Within ML-r2SCAN, glassy Mg₀.₇₃Si₀.₂₇O₁.₂₇ (remark: a learned potential made the glass) is found to have a static relative permittivity εr of 8.6.

amorphous Si58Ca42 oxynitride with 30% N was studied in ML-r2SCAN (remark: a learned potential made the glass), where its static relative permittivity εr equals 9.8.

Within ML-r2SCAN, amorphous Ti61N19H20 at 2.211 g/cm³ (remark: a learned potential made the glass) is found to have a static relative permittivity εr of 15.8.

Within ML-r2SCAN, glassy Sb₁₅Se₃₀Si₅₅ (remark: a learned potential made the glass) is found to have a static relative permittivity εr of 13.0.

Within ML-r2SCAN, glassy Ti₀.₆₃Hf₀.₂₃Zr₀.₁₄O₂ (remark: a learned potential made the glass) is found to have a static relative permittivity εr of 26.4.

glassy Nb₀.₅₈W₀.₂₇Si₀.₁₅O₂.₅₆ was studied in ML-r2SCAN (remark: a learned potential made the glass), where its static relative permittivity εr equals 14.0.

Within ML-r2SCAN, glassy Nb₀.₄₃Ge₀.₃₅Si₀.₂₂O₂.₂₁₅ (remark: a learned potential made the glass) is found to have a static relative permittivity εr of 9.4.

glassy Y₀.₅Hf₀.₄₃Si₀.₀₇O₁.₇₅ was studied in ML-r2SCAN (remark: a learned potential made the glass), where its static relative permittivity εr equals 18.0.

Within ML-r2SCAN, glassy B₀.₄Si₀.₃₆Ca₀.₁₄Nb₀.₁O₁.₇₁ (remark: a learned potential made the glass) is found to have a static relative permittivity εr of 6.05.

glassy In₀.₅₆Zn₀.₂₅Ti₀.₁₉O₁.₄₇ was studied in ML-r2SCAN (remark: a learned potential made the glass), where its static relative permittivity εr equals 18.0.

Within ML-r2SCAN, glassy Si₀.₆₄Zr₀.₂₆Ta₀.₁OxNy (N/(N+O) = 0.47) (remark: a learned potential made the glass) is found to have a static relative permittivity εr of 12.0.

amorphous N37Si38P9H16 at 2.639 g/cm³ was studied in ML-r2SCAN (remark: a learned potential made the glass), where its static relative permittivity εr equals 9.2.

glassy Ga₀.₅₅Ti₀.₄₅O₁.₇₂₅ was studied in ML-r2SCAN (remark: a learned potential made the glass), where its static relative permittivity εr equals 17.6.

Within ML-r2SCAN, glassy S₈Sb₃₂Se₄₈Si₁₂ (remark: a learned potential made the glass) is found to have a static relative permittivity εr of 16.6.

amorphous Ge27Si17Se31Te25 was studied in ML-r2SCAN (remark: a learned potential made the glass), where its static relative permittivity εr equals 14.4.

glassy Pb₀.₇Zr₀.₃O₁.₃ was studied in ML-r2SCAN (remark: a learned potential made the glass), where its static relative permittivity εr equals 21.3.

Within ML-r2SCAN, amorphous Zr57Ti26K15Ba2 oxide (remark: a learned potential made the glass) is found to have a static relative permittivity εr of 20.8.

Within ML-r2SCAN, glassy Al₄₇As₃₉Ge₁₄ (remark: a learned potential made the glass) is found to have a static relative permittivity εr of 14.5.

glassy Zn₀.₉₃Si₀.₀₇O₁.₀₇ was studied in ML-r2SCAN (remark: a learned potential made the glass), where its static relative permittivity εr equals 11.5.

glassy Ta₀.₅₁Hf₀.₂₈Al₀.₁₅Zr₀.₀₆O₂.₁₈ was studied in ML-r2SCAN (remark: a learned potential made the glass), where its static relative permittivity εr equals 16.9.

amorphous Al72O16Na12 oxide was studied in ML-r2SCAN (remark: a learned potential made the glass), where its static relative permittivity εr equals 8.3.

Within ML-r2SCAN, amorphous Hf58Zr35Ge7 oxide (remark: a learned potential made the glass) is found to have a static relative permittivity εr of 20.0.

Within ML-r2SCAN, amorphous Y59Ti41 oxide (remark: a learned potential made the glass) is found to have a static relative permittivity εr of 21.9.

Within ML-r2SCAN, glassy Zn₀.₆Ge₀.₃Pb₀.₁O₁.₃ (remark: a learned potential made the glass) is found to have a static relative permittivity εr of 12.3.

glassy Hf₀.₇₆Si₀.₂Zr₀.₀₄OxNy (N/(N+O) = 0.5) was studied in ML-r2SCAN (remark: a learned potential made the glass), where its static relative permittivity εr equals 21.0.

Within ML-r2SCAN, glassy Si₀.₇₄Hf₀.₂₆OxNy (N/(N+O) = 0.48) (remark: a learned potential made the glass) is found to have a static relative permittivity εr of 9.5.

amorphous Al62Si29Ac9 oxynitride with 50% N was studied in ML-r2SCAN (remark: a learned potential made the glass), where its static relative permittivity εr equals 10.4.

Within ML-r2SCAN, glassy Al₀.₈Ti₀.₂O₁.₆ (remark: a learned potential made the glass) is found to have a static relative permittivity εr of 11.5.

glassy Te₀.₄Al₀.₃Bi₀.₁₅Ge₀.₁₅O₁.₇₇₅ was studied in ML-r2SCAN (remark: a learned potential made the glass), where its static relative permittivity εr equals 13.9.

glassy Sr₀.₄₆Zr₀.₂₆Al₀.₂₃Bi₀.₀₅OxNy (N/(N+O) = 0.38) was studied in ML-r2SCAN (remark: a learned potential made the glass), where its static relative permittivity εr equals 15.6.

glassy Co₁₃S₈₇ was studied in ML-r2SCAN (remark: a learned potential made the glass), where its static relative permittivity εr equals 6.52.

Within ML-r2SCAN, glassy Hf₀.₈₅Sc₀.₁₁Ta₀.₀₄O₁.₉₆₅ (remark: a learned potential made the glass) is found to have a static relative permittivity εr of 19.5.